Machine-learning estimates, not calculations

[estimated r2SCAN+rVV10] Al(111) [Fm-3m]/Cu2GeTe3(010) [Imm2] interface: work per unit area to separate the interface into two free surfaces = 0.86 J/m2
[estimated r2SCAN+rVV10] LaMg(110) [Pm-3m]/BaF2(111) [Fm-3m] interface (remark: this method failed a lab check: work of separation): work per unit area to separate the interface into two free surfaces = 0.73 J/m2
[estimated r2SCAN+rVV10] YSi(010) [Cmcm]/GaF3(11-20) [R-3c] interface (remark: this method failed a lab check: work of separation): work per unit area to separate the interface into two free surfaces = 2.2 J/m2
[estimated r2SCAN+rVV10] W(110) [Im-3m]/CaPtO3(110) [Cmcm] interface (remark: this method failed a lab check: work of separation): work per unit area to separate the interface into two free surfaces = 4.38 J/m2
[estimated r2SCAN+rVV10] P63/mmc BN(0001) on Pnma LaAsTe(101): work per unit area to separate the interface into two free surfaces = 0.26 J/m2
[estimated r2SCAN+rVV10] Re(0001) on Ti-ended Ti3SiC2(0001) (312 MAX structure) (remark: this method has passed no lab check, and failed one on pairs that react): reversible work per unit area to separate the interface into two free surfaces = 5.22 J/m2
[estimated r2SCAN+rVV10] Ta(110) [Im-3m]/Zr2Se(110) [Pnnm] interface: work per unit area to separate the interface into two free surfaces = 3.06 J/m2
[estimated r2SCAN+rVV10] NbN(100) [Fm-3m]/TaO2(100) [P42/mnm] interface: work per unit area to separate the interface into two free surfaces = 1.32 J/m2
[estimated r2SCAN+rVV10] Pd4S(100) [P-421c]/YPt3(111) [Pm-3m] interface: work per unit area to separate the interface into two free surfaces = 3.48 J/m2
[estimated r2SCAN+rVV10] InTe(111) [Fm-3m]/WSi2(110) [I4/mmm] interface: work per unit area to separate the interface into two free surfaces = 1.88 J/m2
[estimated r2SCAN+rVV10] Cmcm DyCl3(010) on Cmce P(010): work per unit area to separate the interface into two free surfaces = 0.2 J/m2
[estimated r2SCAN+rVV10] Na(110) on Sn-ended Ti2SnC(0001) (211 MAX structure) (remark: this method has passed no lab check, and failed one on pairs that react): reversible work per unit area to separate the interface into two free surfaces = 1.4 J/m2
[estimated r2SCAN+rVV10] Dy(0001) [P63/mmc]/LiGa(100) [Fd-3m] interface: work per unit area to separate the interface into two free surfaces = 2.14 J/m2
[estimated r2SCAN+rVV10] AuSn(10-11) [P63/mmc]/Pd2B(110) [Pnnm] interface: work per unit area to separate the interface into two free surfaces = 2.28 J/m2
[estimated r2SCAN+rVV10] Sc5Ge3(10-11) [P63/mcm]/Gd2BiO2(103) [I4/mmm] interface: work per unit area to separate the interface into two free surfaces = 1.96 J/m2
[estimated r2SCAN+rVV10] HoHg(111) [Pm-3m]/MgTa2O6(101) [P42/mnm] interface (remark: this method failed a lab check: work of separation): work per unit area to separate the interface into two free surfaces = 1.92 J/m2
[estimated r2SCAN+rVV10] P213 RhSi(100) on P42/n Nb3Si(100): work per unit area to separate the interface into two free surfaces = 3.7 J/m2
[estimated r2SCAN+rVV10] Nb5N6(0001) [P63/mcm]/Ta2Te3(20-1) [C2/m] interface: work per unit area to separate the interface into two free surfaces = 1.45 J/m2
[estimated r2SCAN+rVV10] Cd(0001) [P63/mmc]/ScTaO4(010) [P2/c] interface (remark: this method failed a lab check: work of separation): work per unit area to separate the interface into two free surfaces = 0.52 J/m2
[estimated r2SCAN+rVV10] Pm-3m Sr3BiN(110) on I-42d CaGeN2(100): work per unit area to separate the interface into two free surfaces = 1.53 J/m2
[estimated r2SCAN+rVV10] CuAu(101) on top of In2O3(0001) (corundum structure) (remark: this method failed a lab check: a work of adhesion's change between two substrates): reversible work per unit area to separate the interface into two free surfaces = 1.25 J/m2
[estimated r2SCAN+rVV10] TiTe2(0001) [P-3m1]/Nb3B2(110) [P4/mbm] interface: work per unit area to separate the interface into two free surfaces = 1.96 J/m2
[estimated r2SCAN+rVV10] Fm-3m SrS(100) on P3121 BeF2(01-11): work per unit area to separate the interface into two free surfaces = 0.86 J/m2
[estimated r2SCAN+rVV10] Ag2GeO3(011) [P212121]/InGaSb2(100) [P-4m2] [zincblende (110)] interface: work per unit area to separate the interface into two free surfaces = 1.51 J/m2